Properties predicted by machine learning for possibly hypothetical materials

Q: What does ML-r2SCAN give for orthorhombic Sr₇Ge₃Hg₂(010) surface (space group No. 65)?
A: The adsorption energy of O by r2SCAN is -1.66 eV.